Q: What does ML-r2SCAN meta-GGA give for largely disordered BeSc on amorphous ZrO2 with 4.5 O/nm² between them (remark: a learned potential made the glass)?
A: The unrelaxed work of separation is 4.4 J/m².

Q: What does ML-r2SCAN meta-GGA give for largely disordered LuY on amorphous Al2O3 (remark: a learned potential made the glass)?
A: The unrelaxed work of separation is 4.8 J/m².

Task: estimate the ML-r2SCAN meta-GGA result for crystalline AuTlRe2 on amorphous Al2O3 with 4.5 O/nm² between them (remark: a learned potential made the glass).
Answer: unrelaxed work of separation 1.6 J/m²

Q: What does ML-r2SCAN meta-GGA give for a crystalline Ti3Nb electrode on HfO2, with 7 interfacial O atoms per nm² (remark: a learned potential made the glass)?
A: The unrelaxed work of separation is 3.4 J/m².

Task: estimate the ML-r2SCAN meta-GGA result for a W3Ni electrode on Al2O3 (remark: a learned potential made the glass).
Answer: unrelaxed work of separation 2.2 J/m²

Task: estimate the ML-r2SCAN meta-GGA result for largely disordered Sc3Mo on amorphous Al2O3 with 7 O/nm² between them (remark: a learned potential made the glass).
Answer: unrelaxed work of separation 3.0 J/m²

Task: estimate the ML-r2SCAN meta-GGA result for a Sn3Ru electrode on ZrO2 (remark: a learned potential made the glass).
Answer: unrelaxed work of separation 0.3 J/m²

Task: estimate the ML-r2SCAN meta-GGA result for a Ta3Mo electrode on SiO2 (remark: a learned potential made the glass).
Answer: unrelaxed work of separation 2.4 J/m²

Q: What does ML-r2SCAN meta-GGA give for crystalline RuAlC2 on amorphous HfO2 (remark: a learned potential made the glass)?
A: The unrelaxed work of separation is 2.7 J/m².

Q: What does ML-r2SCAN meta-GGA give for Sc3Sr on amorphous HfSiO4 (remark: a learned potential made the glass)?
A: The unrelaxed work of separation is 3.0 J/m².

Task: estimate the ML-r2SCAN meta-GGA result for a Cr3Mn electrode on Al2O3 (remark: a learned potential made the glass).
Answer: unrelaxed work of separation 2.5 J/m²

Q: What does ML-r2SCAN meta-GGA give for Ir3Cr on amorphous Al2O3 (remark: a learned potential made the glass)?
A: The unrelaxed work of separation is 1.8 J/m².

Q: What does ML-r2SCAN meta-GGA give for Al3Cu on amorphous ZrO2 (remark: a learned potential made the glass)?
A: The unrelaxed work of separation is 2.0 J/m².

Task: estimate the ML-r2SCAN meta-GGA result for a largely disordered AlSc electrode on Al2O3 (remark: a learned potential made the glass).
Answer: unrelaxed work of separation 3.3 J/m²

Q: What does ML-r2SCAN meta-GGA give for a largely disordered Ag3Ti electrode on HfO2, with 4.5 interfacial O atoms per nm² (remark: a learned potential made the glass)?
A: The unrelaxed work of separation is 3.6 J/m².

Task: estimate the ML-r2SCAN meta-GGA result for RuCd on amorphous SiO2 (remark: a learned potential made the glass).
Answer: unrelaxed work of separation 0.2 J/m²

Task: estimate the ML-r2SCAN meta-GGA result for ReTa on amorphous HfO2 (remark: a learned potential made the glass).
Answer: unrelaxed work of separation 3.4 J/m²

Task: estimate the ML-r2SCAN meta-GGA result for a Cr3Sc electrode on HfO2 (remark: a learned potential made the glass).
Answer: unrelaxed work of separation 3.7 J/m²

Task: estimate the ML-r2SCAN meta-GGA result for RuCu on amorphous Al2O3 (remark: a learned potential made the glass).
Answer: unrelaxed work of separation 1.2 J/m²

Q: What does ML-r2SCAN meta-GGA give for a Zn3Ba electrode on ZrO2 (remark: a learned potential made the glass)?
A: The unrelaxed work of separation is 1.9 J/m².

Q: What does ML-r2SCAN meta-GGA give for a Ni3Ir electrode on SiO2 (remark: a learned potential made the glass)?
A: The unrelaxed work of separation is 0.8 J/m².

Task: estimate the ML-r2SCAN meta-GGA result for crystalline HfTaN2 on amorphous Al2O3 with 4.5 O/nm² between them (remark: a learned potential made the glass).
Answer: unrelaxed work of separation 4.5 J/m²

Task: estimate the ML-r2SCAN meta-GGA result for a crystalline CuTa electrode on Al2O3, with 7 interfacial O atoms per nm² (remark: a learned potential made the glass).
Answer: unrelaxed work of separation 2.5 J/m²

Q: What does ML-r2SCAN meta-GGA give for a MoW electrode on Al2O3 (remark: a learned potential made the glass)?
A: The unrelaxed work of separation is 2.3 J/m².